Surrogate-model predictions:

At the ML-r2SCAN meta-GGA level, Li3SnSe4 in I-42m shows an intrinsic resistivity at 300 K of 64 μΩ cm.